Calculated results with some random noise added

Crystal & Space group & System & Method & Remark & Result \\
\hline
monoclinic HfO2 & - & nearest-neighbour configuration of a single Si atom replacing Hf and Ti substituting for Hf & approximate HSE06 & some electrons of Si_Hf–Ti_Hf(-3) may be the host's own & CBM-referenced depth of ε(-2/-3) 1.06 eV \\
tetragonal SrTiO3 & I4/mcm & missing Sr atom beside a Nb atom occupying a Ti site & approximate HSE06 & sensitive to the host's soft mode; the perfect host can distort, which the reference lacks; the host may rearrange around v_Sr(0) & charge-neutral pair binding energy 2.61 eV \\